Surrogate-model predictions

| formula | theory | remark | work of separation [J/m²] |
|---|---|---|---|
| Hf$_3$Al$_3$C$_5$(0001) (P6$_3$/mmc)/YB$_2$(10-11) (P6/mmm) stack | ML-predicted r2SCAN+rVV10 | - | 2.39 |
| MgAu(111) (Pm-3m)/Al$_2$O$_3$(0001) (R-3c) stack | ML-predicted r2SCAN+rVV10 | this method failed a lab check: work of separation | 2.55 |
| Pm-3m LaPb3(111) on R-3 Ba2BiSbO6(0001) | ML-predicted r2SCAN+rVV10 | this method failed a lab check: work of separation | 1.13 |
| P63/mmc Ru(10-10) on I4/mmm La2O2Te(101) | ML-predicted r2SCAN+rVV10 | this method failed a lab check: work of separation | 1.34 |